Estimates for ideal, clean interfaces

{"formula": "tetragonal MgAs4(100) with a cubic LiBr(100) overlayer", "xc": "surrogate r2SCAN+rVV10", "work of separation [J/m²]": 0.2}
{"formula": "C2/c ZnSiO3(100) on R-3m LiRhO2(0001)", "xc": "surrogate r2SCAN+rVV10", "work of separation [J/m²]": 2.2}